ML estimates for known or invented materials

ML-r²SCAN+U run on Bi6MoO9Cl6 (space group C2/m) finished: predicted least direct gap slope with log volume = 1.6 eV
ML-r2SCAN run on Y3Mg2Zn9 (space group Immm) finished: Poisson ratio = 0.25
ML-r2SCAN run on Mn2RhRu (space group I4/mmm) finished: width of hyperbolic range = 0.00 eV
ML-r2SCAN run on Nd3TaCr2CS6 (space group P3m1) (remark: 4f moments left out) finished: magnetisation = 0.00 T